Values estimated by a neural network for real and hypothetical materials (not calculations).

Crystal	Symmetry	Case	Functional	Mean electron effective mass [m_e]
tetragonal Be4TaZr2As3N4	#136	carriers: electrons	ML-HSE06 with spin-orbit coupling where it matters, over all directions	0.4
triclinic AlNaK2GeS5	#1	-	ML-DFT (r2SCAN)	1.2
orthorhombic RbKCs2Sb2	#23	-	ML-r²SCAN+rVV10	0.5
Sr2CaTe3	Immm	-	ML-r²SCAN+rVV10	0.4
UTi2O8	Pm	-	ML-r²SCAN+U	14
trigonal ZnRaO2	#152	-	ML-DFT (r2SCAN)	0.3
Ta2BiO6F	Imma	-	ML-HSE06 with spin-orbit coupling where it matters, over all directions	0.7
triclinic OsEuLa6Br12	#2	-	ML-r²SCAN+rVV10	5